Estimates, from a fitted model

ML-estimated highest phonon frequency [wavenumbers]
K<sub>3</sub>AsF<sub>6</sub> = 590
AuCu<sub>3</sub>Fe<sub>4</sub>O<sub>12</sub> = 630
Sc<sub>2</sub>As<sub>5</sub> = 270
AgSr<sub>2</sub>Si<sub>3</sub> = 400
CeB<sub>2</sub>Ir<sub>2</sub>C<sub>0.94</sub>Y<sub>0.06</sub> = 1100
Cr<sub>2</sub>Sm<sub>2</sub>O<sub>9</sub> = 920
cubic Si<sub>3</sub>Bi<sub>4</sub>S<sub>12</sub> (I-43d) = 560
Cs<sub>6</sub>SrBi<sub>3</sub>I<sub>20</sub>Ag<sub>3</sub> = 150
BO<sub>7</sub>SnTmZn<sub>2</sub> = 1100
Be<sub>2</sub>MgSr<sub>2</sub>B<sub>4</sub>H<sub>22</sub> = 2500
CaV<sub>4</sub>Sb<sub>12</sub> = 260
Sn<sub>2</sub>IO = 420
Ca3BeGeI4 = 450
LiAg<sub>3</sub>Ti<sub>2</sub>O<sub>6</sub> = 740
Mo<sub>2</sub>Ta<sub>2</sub>Mn<sub>5</sub>Sr<sub>4</sub>O<sub>20</sub> = 840
Re<sub>0.3</sub>W<sub>0.7</sub>O<sub>3</sub> = 1000
AlMnLiO<sub>4</sub> = 710
SnLu<sub>2</sub>O = 390
V3GaC = 740
Al<sub>4</sub>MnMgY<sub>2</sub>S<sub>12</sub> = 480
CsGaN<sub>4</sub>H<sub>8</sub> = 3300
hexagonal MgYSi<sub>4</sub>N<sub>7</sub> (P6<sub>3</sub>mc) = 1000
Co<sub>2</sub>FeNbGd<sub>3</sub>O<sub>11</sub> = 750
Ca<sub>3</sub>As<sub>2</sub>O<sub>8</sub> = 890
Ca<sub>3</sub>Cd<sub>0.95</sub>Mg<sub>0.05</sub>S<sub>4</sub> = 290
Cu<sub>6</sub>RuO<sub>8</sub> = 660
CaIr<sub>0.2</sub>Pt<sub>0.8</sub>O<sub>3</sub> = 670
Zr<sub>0.79</sub>Hf<sub>0.21</sub>GeO<sub>4</sub> = 820
Cs8Nb2Si3F30 = 800
NiC<sub>2</sub>N<sub>3</sub> = 2400
CaIr<sub>0.71</sub>O<sub>3</sub>Pt<sub>0.29</sub> = 690
Zr<sub>8</sub>Nd<sub>7</sub>Ge<sub>10</sub> = 240